Estimated by a model fitted to DFT

Crystal & Functional & Remark & Interfacial work of separation [J/m2] \\
\hline
Pnma YAlO3(001) on P21/m ZrSe3(001) & ML-estimated r2SCAN+rVV10 & - & 0.44 \\
hexagonal hafnium(10$\bar{1}$1)/monoclinic zirconium tritelluride (001) interface & ML-estimated r2SCAN+rVV10 & - & 2.3 \\
cubic niobium carbide (100)/cubic trinickel silicide (100) interface & ML-estimated r2SCAN+rVV10 & - & 3.6 \\
I4/mcm TiSb2(110) on C2/m TaTe2(20-1) & ML-estimated r2SCAN+rVV10 & - & 0.68 \\
trigonal platinum ditelluride (0001)/cubic lithium telluride (111) interface & ML-estimated r2SCAN+rVV10 & this method failed a lab check: work of separation & 0.32 \\
R-3m NiBr2(0001) on Fm-3m PbSe(100) & ML-estimated r2SCAN+rVV10 & - & 0.3 \\
cubic cesium(100)/rhombohedral NaHoS$_{2}$(10$\bar{1}$4) interface & ML-estimated r2SCAN+rVV10 & this method failed a lab check: work of separation & 0.58 \\
Na(110) on La-ended La2SiO5(010) (X1 oxyorthosilicate structure) & ML-estimated r2SCAN+rVV10 & this method failed a lab check: a work of adhesion's change between two substrates & 0.49 \\
orthorhombic platinum digermanide (110)/cubic yttrium sesquicarbide (110) interface & ML-estimated r2SCAN+rVV10 & - & 2.1 \\
cubic Ti$_{3}$AlN(100)/cubic PrMg(110) interface & ML-estimated r2SCAN+rVV10 & - & 2.04 \\
Be(0001) on LaInO3(001) (orthorhombic perovskite structure) & ML-estimated r2SCAN+rVV10 & this method failed a lab check: a work of adhesion's change between two substrates & 1.75 \\
lithium(110) deposited on lanthanum indate (001) & ML-estimated r2SCAN+rVV10 & this method failed a lab check: a work of adhesion's change between two substrates & 2.81 \\
cubic iridium(111)/cubic Co$_{2}$MnSi(211) interface & ML-estimated r2SCAN+rVV10 & - & 4.92 \\
tetragonal VNi$_{3}$(001)/cubic BaNbO$_{3}$(110) interface & ML-estimated r2SCAN+rVV10 & - & 2.43 \\
hexagonal hafnium diboride (10$\bar{1}$1)/orthorhombic lanthanum yttrium oxide (001) interface & ML-estimated r2SCAN+rVV10 & this method failed a lab check: work of separation & 1.97 \\
P63/mmc Tm(10-10) on I4/mcm Mo2B(001) & ML-estimated r2SCAN+rVV10 & - & 3.72 \\
orthorhombic Ta$_{5}$B$_{6}$(111)/hexagonal tungsten disulfide (0001) interface & ML-estimated r2SCAN+rVV10 & this method failed a lab check: work of separation & 0.73 \\
hexagonal ThIr$_{5}$(0001)/hexagonal beryllium oxide (10$\bar{1}$0) interface & ML-estimated r2SCAN+rVV10 & this method failed a lab check: work of separation & 1.63 \\
trigonal gallium arsenate (01$\bar{1}$2)/orthorhombic ScAlN$_{2}$(110) [wurtzite (10-10)] interface & ML-estimated r2SCAN+rVV10 & - & 2.08 \\
C2/m CuAl(11-2) on P-4m2 InGaSb2(100) [zincblende (110)] & ML-estimated r2SCAN+rVV10 & this method failed a lab check: work of separation & 1.35 \\
cubic BaNbO$_{3}$(100)/hexagonal palladium monotelluride (10$\bar{1}$1) interface & ML-estimated r2SCAN+rVV10 & - & 1.31 \\
hexagonal tungsten carbide (10$\bar{1}$0)/cubic PaAs(100) interface & ML-estimated r2SCAN+rVV10 & - & 2.95 \\
P42/mnm MgF2(110) on Fm-3m PbSe(110) & ML-estimated r2SCAN+rVV10 & - & 0.3 \\
cubic lead sulfide (100)/orthorhombic lanthanum yttrium oxide (001) interface & ML-estimated r2SCAN+rVV10 & - & 0.93 \\